Task: estimate the ML-r2SCAN+rVV10 result for K2ZnCl4 in P21/m.
Answer: cohesive energy of the solid 3.2 eV/atom

Q: What does ML-r2SCAN meta-GGA give for tetragonal K<sub>3</sub>Sr<sub>2</sub>TlCl<sub>8</sub> in No. 122?
A: The cohesive energy of the solid is 3.7 eV/atom.

Q: What does ML-r2SCAN meta-GGA give for triclinic Ag<sub>2</sub>InGaTe<sub>3</sub>S in No. 1?
A: The cohesive energy of the solid is 3.0 eV/atom.

Q: What does ML-r2SCAN+rVV10 give for orthorhombic KY<sub>2</sub>CuO<sub>4</sub> in No. 63?
A: The cohesive energy of the solid is 6.0 eV/atom.

Q: What does ML-r2SCAN+rVV10 give for PbRuH2F8 in C2/m?
A: The cohesive energy of the solid is 3.8 eV/atom.

Q: What does ML-r2SCAN meta-GGA give for monoclinic Ca<sub>3</sub>GeS<sub>4</sub> in No. 6?
A: The cohesive energy of the solid is 4.6 eV/atom.

Q: What does ML-r2SCAN meta-GGA give for tetragonal La<sub>2</sub>Ni<sub>3</sub>RuSb<sub>4</sub> in No. 115?
A: The cohesive energy of the solid is 4.5 eV/atom.

Q: What does ML-r2SCAN meta-GGA give for monoclinic NpGdO<sub>5</sub> in No. 15?
A: The cohesive energy of the solid is 6.3 eV/atom.